Estimated by a model fitted to DFT

crystal	space group	system	method	binding energy (positive if they attract) (Fermi level at mid-gap) [eV]
HfO2	Pca21	nearest-neighbor pair of a vacant hafnium site and substitutional nitrogen on the oxygen sublattice	ML-HSE06	-0.66